Machine-learning estimates, not calculations

Within ML-estimated r2SCAN+rVV10, a hexagonal CuS(0001)/cubic NaH(100) stack (remark: this method failed a lab check: work of separation) is found to have a work of separation of 0.87 J/m².
a cubic DyH$_{2}$(110)/TaN(10$\bar{1}$1) (P$\bar{6}$2m) stack was studied in ML-estimated r2SCAN+rVV10, where its work of separation equals 2.16 J/m².
Within ML-estimated r2SCAN+rVV10, a monoclinic Cu$_{2}$SiSe$_{3}$(010)/orthorhombic Gd$_{3}$NbO$_{7}$(100) stack is found to have a work of separation of 1.3 J/m².
a hexagonal Hf$_{5}$Si$_{3}$(10$\bar{1}$0)/cubic Cu(100) stack was studied in ML-estimated r2SCAN+rVV10, where its work of separation equals 3.72 J/m².
Within ML-estimated r2SCAN+rVV10, a tetragonal HfO$_{2}$(100)/trigonal BeF$_{2}$(10$\bar{1}$0) stack is found to have a work of separation of 1.57 J/m².
Within ML-estimated r2SCAN+rVV10, a cubic KBr(100)/cubic Cs$_{2}$ZrCl$_{6}$(100) stack is found to have a work of separation of 0.16 J/m².
P6/mmm YCu5(0001) on Pnma PbCl2(001) was studied in ML-estimated r2SCAN+rVV10 (remark: this method failed a lab check: work of separation), where its work of separation equals 1.06 J/m².
a hexagonal Ti$_{2}$GaC(0001)/rhombohedral LaAlO$_{3}$(11$\bar{2}$0) stack was studied in ML-estimated r2SCAN+rVV10 (remark: this method failed a lab check: work of separation), where its work of separation equals 2.51 J/m².